Throughout this document, values are a machine-learned model's estimates of what the named functional would produce, not calculations or measurements. Some random noise has been added.

Within the ML-estimated HSE06 approximation, the defect-pair binding energy (all species neutral, positive for attraction) for the 1NN complex of Zn substituting for Ga with Sn at a site normally held by Ga in zinc-blende GaP takes the value 2.33 eV.
With ML-estimated HSE06, the neutral complex binding energy for Y2O3 (Ia-3) containing N at an interstitial site and Mo occupying one Y site as nearest neighbours is 3.4 eV.
Using ML-estimated r2SCAN+rVV10, we find that the relaxed work of adhesion for the Rh(111)/LaPO4(010) (monazite structure) stack with Mn at 12.8 atoms per nm² between the layers (remark: this method failed a lab check: a work of adhesion's change between two substrates) is about 1.13 J/m².
Modelling S occupying one Se site adjacent to a single S adatom in monolayer WSe2 (remark: all defects neutral) with ML-estimated HSE06, one finds that the defect-pair binding energy is about 0.2 eV.
Going by ML-estimated HSE06, the pair binding energy for the first-neighbour pair formed by an interstitial Mo atom and Br on the O sublattice in La2O3 (remark: all defects neutral) should be 0.09 eV.
